These notes report only estimates from a machine-learned model of what the named methods would give, not calculations or measurements. Some random noise has been added.

With the estimated r²SCAN+rVV10 functional, the relaxed film-substrate work of separation for a layer of RuAl(110) on a substrate of NiGe(011) with a sheet density of 2.1e14 F atoms per cm² sandwiched between them (remark: this method has passed no lab check, and failed one on pairs that react) works out to 2.54 J/m².
With estimated r²SCAN+rVV10, the film-substrate work of separation (including relaxation, with the impurity remaining on the surface where it is more stable) for a film of Sb(0001) on NiSi(111) with 5.3 Mg atoms per square nanometre at the interface (remark: this method has passed no lab check, and failed one on pairs that react) is 1.4 J/m².
Estimated DFT-r2SCAN work of separation (relaxed separated slabs minus the joined interface, per unit area, with the impurity on its preferred side) for the Nb(110)/HfSiO4(101) stack with H at an areal density of 13.2 nm^-2 between the layers (remark: not checked against measurements): 0.82 J/m².
Estimated DFT-r2SCAN predicts the work of separation (relaxed separated slabs minus the joined interface, per unit area, with the impurity on its preferred side) for the Au(111)/NbC(110) stack with 9.1 Ti atoms per square nanometre between the layers (remark: not checked against measurements) to be about 3.7 J/m².
Entry for the CoAl(110)-on-rutile-structured TiO2(101) interface carrying an amount of B equivalent to 1/2 ML (remark: not checked against measurements): estimated DFT-r2SCAN separation energy per unit area (after relaxation, impurity kept on the side that minimizes the energy) = 1.77 J/m².
